To the reader: each result here is what a machine-learned model estimates the named functional would give, not a calculation or measurement. Some random noise has been added.

In the case of the Co(0001)-on-Al-terminated 211 MAX-structured V₂AlC(0001) interface carrying an amount of Ti equivalent to 1/3 ML (remark: not checked against measurements), the relaxed adhesion energy (work per area to split the interface, minimized over which surface keeps the impurity) from ML-estimated r2SCAN is about 2.4 J m-2.
Applied to Ga(010) deposited over Ti at 1.50 monolayer coverage on FeSi-structured CoSi(001) (remark: not checked against measurements), ML-estimated r2SCAN gives the work of separation as 3.8 J m-2.
For Pd(111) in contact with B-type pentoxide-structured Ta₂O₅(100) across an interface containing 0.41 ML of N (remark: this method failed a lab check: a work of adhesion's change between two substrates), ML-estimated r²SCAN+rVV10 gives the relaxed adhesion energy (work per area to split the interface, minimized over which surface keeps the impurity) as 0.44 J m-2.
Q: What is the ML-estimated r²SCAN+rVV10 interfacial work of separation (both surfaces relaxed, impurity retained by the one that binds it more strongly) for an interface holding 2.2 atoms of Cr per square nanometre between Ta(110) and rock salt-structured TiN(001) (remark: this method has passed no lab check, and failed one on pairs that react)? A: about 3.3 J m-2.
For a system consisting of a film of RuAl(110) on β-YF3-structured YF₃(111) with H at an areal density of 11.8 nm^-2 at the interface (remark: not checked against measurements), the ML-estimated r2SCAN separation energy per unit area (after relaxation, impurity kept on the side that minimizes the energy) is 0.38 J m-2.
For GeO₂(110) (rutile type) coated with Cr(110), with 2.8 Si atoms per square nanometre at the boundary (remark: not checked against measurements), the relaxed separation work expected from ML-estimated r2SCAN is 1.08 J m-2.
Within ML-estimated r2SCAN, the relaxed separation energy per unit area for SiO₂(0001) (quartz type) covered first with O impurities at 2.9e14 cm⁻² and then with Rh(001) (remark: not checked against measurements) comes to 0.1 J m-2.
ML-estimated r²SCAN+rVV10 puts the relaxed adhesion energy (work per area to split the interface, minimized over which surface keeps the impurity) for the Fe(110)/Co-terminated FeSi-structured CoSi(111) stack with C at 9.0 atoms per nm² between the layers (remark: this method has passed no lab check, and failed one on pairs that react) at about 2.3 J m-2.
